Surrogate-model predictions

crystal	space group	case	theory	result
monoclinic ZrO2	-	Al on Zr's site next to Ba on Zr's site	estimated HSE06	neutral binding energy 1.89 eV
monoclinic HfO2	P21/c	vacant Hf site beside an Ag atom occupying a Hf site	surrogate HSE06	pair binding energy at total charge -5 0.03 eV
θ-Al2O3	-	single O vacancy next to As substituting for O	ML-estimated HSE06	binding energy at E_F = the conduction band's bottom 0.72 eV
4H-SiC	-	1NN complex of the Be-on-C substitution with the H-on-Si substitution	ML-predicted HSE06	charge-conserving binding energy for Be_C(-1) + H_Si(-1) → Be_C–H_Si(-2) 1.74 eV